A machine-learned model estimated all of the following values to approximate the stated functional; they are not calculations or measurements. Some random noise has been added.

Method: ML-predicted HSE06; property: binding energy (energy released when two neutral defects form a neutral pair); structure: the Na interstitial and B at an interstitial site on neighbouring sites in SiGe (F-43m); value: 1.1 eV.
The ML-predicted HSE06 functional places the pair binding energy (neutral charge states, negative if unbound) for an extra Pt atom between lattice sites and Li occupying one Ge site in adjacent positions in the SiGe, ordered as zinc blende (the real alloy is random) lattice at 4.56 eV.
For the first-neighbour pair formed by C on the O sublattice and Si at a site normally held by Ge in quartz-type GeO2, we find the ML-predicted HSE06 pair dissociation energy (energy needed to split the neutral pair into isolated neutral defects) to be -0.7 eV.
If you need the pairwise binding energy for Ba substituting for Si and In occupying one Si site on neighbouring sites in SiGe (remark: all defects neutral), ML-predicted HSE06 gives 0.34 eV.
Entry for the Mo_Ge substitutional defect as a nearest neighbour of the Cl_i defect in germanium: ML-predicted HSE06 complex binding energy (sum of the two neutral formation energies minus that of the neutral pair) = 0.99 eV.
The entry for an interface holding a sheet density of 3.3e14 C atoms per cm² between Al(111) and B-ended ZrB2(0001) (aluminium diboride structure) (remark: this method has passed no lab check, and failed one on pairs that react) records the ML-predicted r2SCAN+rVV10 separation energy per unit area (after relaxation, impurity kept on the side that minimizes the energy) as about 3.3 J/m².
According to ML-predicted r2SCAN, the relaxed work of separation (impurity left on the energetically preferred surface) for a layer of La(111) on a substrate of TaC(110) (rock salt structure) with Si at 1.57 monolayer coverage sandwiched between them (remark: not checked against measurements) equals 2.98 J/m2.
As for the Fe(110)/Hf-ended SrHfO3(010) (orthorhombic perovskite structure) boundary decorated with N at 1/3 monolayer coverage (remark: this method failed a lab check: a work of adhesion's change between two substrates), the separation energy per unit area (after relaxation, impurity kept on the side that minimizes the energy) with ML-predicted r2SCAN+rVV10 comes out at 1.4 J/m2.
The work of separation (relaxed separated slabs minus the joined interface, per unit area, with the impurity on its preferred side) that ML-predicted r2SCAN+rVV10 assigns to fluorite-type SrF2(111) coated with Cr(110), with 1/4 ML of C at the boundary (remark: this method failed a lab check: a work of adhesion's change between two substrates) is about 0.6 J/m².
When the P_Si substitutional defect at the interface of amorphous HfTiO4 on Si(001) (remark: an idealized interface; a learned potential made the glass) is treated with ML-predicted r2SCAN, the interface segregation energy is -0.4 eV.
At the ML-predicted r2SCAN level, the impurity-modified work of separation for an overlayer of TiN(001) on Al-ended V2AlC(0001) (211 MAX structure) with 12.8 atoms/nm² of P at the buried interface (remark: not checked against measurements) is 1.0 J/m2.
Entry for the V_Ga defect immediately neighbouring a single Cl atom replacing As in In0.5Ga0.5As, with In and Ga in alternate (001) planes (the real alloy is mostly random): ML-predicted HSE06 pair stabilization energy (energy saved by combining two neutral defects into a neutral complex) = 2.54 eV.
Density functional theory with ML-predicted r2SCAN puts the relaxed work of separation for the In(101)/tungsten carbide-type MoC(10-11) interface with O impurities at 7.3e14 cm⁻² (remark: not checked against measurements) at about 0.8 J/m².
The relaxed work of separation (cost per unit area of detaching the film, with the impurity on the more favourable face) for YF3(111) (β-YF3 structure) covered first with O at a dose of 1.7e14 cm^-2 and then with Ni(001) (remark: this method failed a lab check: a work of adhesion's change between two substrates), according to ML-predicted r2SCAN+rVV10, is about 0.88 J/m².
For a system consisting of Sc at an interstitial site directly beside one Co atom in place of a host Ce atom in CeO2 (Fm-3m), the ML-predicted HSE06 pair dissociation energy (energy needed to split the neutral pair into isolated neutral defects) is 4.8 eV.
ML-predicted r2SCAN+rVV10 relaxed separation work (lower of the values for leaving the impurity on the film or on the substrate) for Ta3N5(011) (pseudobrookite structure) covered first with an amount of C equivalent to 0.75 ML and then with Ir(001) (remark: this method failed its lab check): 2.14 J/m2.
